Approximate values from a learned model for known or invented materials (not first-principles results).

NbTeSeI2 in P1, triclinic, Cl replacing Se (Cl_{Se})
functional: ML-DD-RSH-CAM
remark: further charges may be stable
transition level below conduction band (+1/0): 1.11 eV

ZnInAsTe in R3m, rhombohedral, O replacing As (O_{As})
functional: ML-r2SCAN+rVV10 with HSE06 band edges
remark: further charges may be stable
transition level below conduction band (+1/0): 0.04 eV

orthorhombic BaCu2Se2, Zn replacing Cu (Zn_{Cu})
functional: ML-HSE06
remark: further charges may be stable
transition level below conduction band (+1/0): 0.12 eV

Nb2Ni3S8 in Pbam, orthorhombic, Ti replacing Nb (Ti_{Nb})
functional: ML-HSE06
remark: further charges may be stable
transition level below conduction band (+1/0): 0.80 eV

lutetium vanadate in I41/a, tetragonal, Br replacing O (Br_{O})
functional: ML-HSE06
remark: further charges may be stable
transition level below conduction band (+1/0): 1.54 eV

SrMgGe in Pnma, orthorhombic, Cu replacing Mg (Cu_{Mg})
functional: ML-HSE06
remark: further charges may be stable
transition level below conduction band (+1/0): 0.46 eV

Cu2CdGeTe4 in I-42m, tetragonal, H in an interstitial position (H_{i})
functional: ML-HSE06
remark: further charges may be stable
transition level below conduction band (+1/0): 0.07 eV

ZnO in F-43m, Al on Zn's site
functional: ML-r2SCAN with HSE06 band edges
remark: further charges may be stable
transition level below conduction band (+1/0): 0.02 eV

ordered ZnTe0.25S0.75 in P-43m, cubic, Ge replacing Zn (Ge_{Zn})
functional: ML-HSE06
remark: further charges may be stable
transition level below conduction band (+1/0): 1.11 eV

NaCa2YO4 in I-42m, tetragonal, vacant Na site (Va_{Na})
functional: ML-r2SCAN with HSE06 band edges
remark: further charges may be stable
transition level below conduction band (+1/0): 4.99 eV

In2SnO5 in Cmcm, orthorhombic, Cl replacing O (Cl_{O})
functional: ML-HSE06
remark: further charges may be stable
transition level below conduction band (+1/0): 0.02 eV

ordered Hf0.25Zr0.75O2 in P1, triclinic, Al replacing Zr (Al_{Zr})
functional: ML-r2SCAN with HSE06 band edges
remark: further charges may be stable
transition level below conduction band (+1/0): 4.48 eV

Cd4TeSe3 in P-43m, Ho on Cd's site
functional: ML-r2SCAN+rVV10 with HSE06 band edges
remark: further charges may be stable; 4f levels left out
transition level below conduction band (+1/0): 0.01 eV

Zn3BeS4 in I-42m, tetragonal, Zn-on-S antisite (Zn_{S})
functional: ML-DD-RSH-CAM
remark: further charges may be stable
transition level below conduction band (+1/0): 2.03 eV

CaGa5PO11 in P1, triclinic, Si replacing Ga (Si_{Ga})
functional: ML-r2SCAN with HSE06 band edges
remark: further charges may be stable
transition level below conduction band (+1/0): 0.07 eV

spinel zinc rhodate, F replacing O (F_{O})
functional: ML-r2SCAN with HSE06 band edges
remark: further charges may be stable
transition level below conduction band (+1/0): 0.82 eV

Sr2Mg(BO3)2 in R-3m, rhombohedral, Si replacing B (Si_{B})
functional: ML-HSE06
remark: further charges may be stable
transition level below conduction band (+1/0): 3.09 eV

Pb3GeO5 in P21, monoclinic, Eu replacing Pb (Eu_{Pb})
functional: ML-HSE06
remark: further charges may be stable
transition level below conduction band (+1/0): 1.60 eV

BiOCl in P4/nmm, interstitial O
functional: ML-HSE06
remark: further charges may be stable
transition level below conduction band (+1/0): 3.01 eV

Ir4SiO8 in Pnma, orthorhombic, vacant Ir site (Va_{Ir})
functional: ML-HSE06
remark: further charges may be stable
transition level below conduction band (+1/0): 2.28 eV

Ga2Si2O7 in P21/c, monoclinic, Mg replacing Ga (Mg_{Ga})
functional: ML-DD-RSH-CAM
remark: further charges may be stable
transition level below conduction band (+1/0): 6.16 eV

MgSiN2 in Pna21, Ge on Mg's site
functional: ML-HSE06
remark: further charges may be stable
transition level below conduction band (+1/0): 2.55 eV

Mg2GaPN4 in Pmn21, orthorhombic, Co replacing Mg (Co_{Mg})
functional: ML-HSE06
remark: further charges may be stable
transition level below conduction band (+1/0): 3.10 eV

GaAl2As3 in Cc, monoclinic, vacant As site (Va_{As})
functional: ML-DD-RSH-CAM
remark: further charges may be stable
transition level below conduction band (+1/0): 1.09 eV